Estimates, from a fitted model

We study Au6Cr6C, whose ML-estimated Debye temperature is 254 K.